Output of a DFT surrogate (not first-principles results)

[ML-r²SCAN] SrCa2Mg3 (P4/mmm): reflection dip wavelength λ_dip = 622 nm
[ML-r²SCAN] Zn₂Dy (P6/mmm, #191): reflection dip wavelength λ_dip = 422 nm
[ML-r²SCAN] Hf5Ru4Au (P4/mmm): reflection dip wavelength λ_dip = 431 nm
[ML-r²SCAN] YRhCu (I4mm): reflection dip wavelength λ_dip = 491 nm
[ML-r²SCAN] Sc₃B₅Sb (Cm, #8): reflection dip wavelength λ_dip = 575 nm
[ML-r²SCAN] PaLaPbO₂ (I4mm, #107): reflection dip wavelength λ_dip = 608 nm
[ML-r²SCAN] Y₂RuLa₅ (P3̄m1, #164): reflection dip wavelength λ_dip = 519 nm
[ML-r²SCAN] Pd₁₄Sn₁₀Co₇Ta₂Hf (P4/mbm, #127): reflection dip wavelength λ_dip = 466 nm
[ML-r²SCAN] Pd₃CuNb₂ (P6₃/mmc, #194): reflection dip wavelength λ_dip = 493 nm
[ML-r²SCAN] Sc₃PtSi₃Sn₂ (P6̄2m, #189): reflection dip wavelength λ_dip = 454 nm
[ML-r²SCAN] Sn₄CuNiY₂ (Amm2, #38): reflection dip wavelength λ_dip = 454 nm
[ML-r²SCAN] Ga₂Pt₂Th (P4/nmm, #129): reflection dip wavelength λ_dip = 447 nm
[ML-r²SCAN] Zr₆Ge₂O (P4/mnc, #128): reflection dip wavelength λ_dip = 482 nm
[ML-r²SCAN] CuY₂Ge₃ (Fmmm, #69): reflection dip wavelength λ_dip = 400 nm
[ML-r²SCAN] La4Mg2RuAl (R-3m): reflection dip wavelength λ_dip = 572 nm
[ML-r²SCAN] CoPt₂Ge₂Zn (Pmc2₁, #26): reflection dip wavelength λ_dip = 491 nm